These calculated values have been blurred a little, so none is exact

approximate HSE06 predicts that Ge_Al-Ti_Al in wurtzite aluminum nitride has a transition level ε(-1/-2) measured from the VBM of 5.76 eV.